Formula, Symmetry, Functional, Formation energy [eV/atom]
AlSiPd6, P63/mmc, ML-r²SCAN, -0.52
Ir6MnTa, P4/mmm, ML-r²SCAN, -0.50
Zn6LuBa3HO10, P1, ML-r²SCAN, -2.16
CaTh2C2N6, R-3m, ML-r²SCAN, -1.23